# A fitted model's guesses for real and hypothetical materials

crystal  theory  remark  result
rock-salt TmN(100) on a hexagonal CdSe(10-10) substrate  ML-r²SCAN+rVV10 with HSE06 band edges  4f levels left out  Ev(TmN) - Ev(CdSe) 0.70 eV
P3221 SiO2(10-10) on R-3 La4Ti3O12(0001)  ML-r²SCAN+rVV10 with HSE06 band edges  -  Ev(SiO2) - Ev(La4Ti3O12) -0.86 eV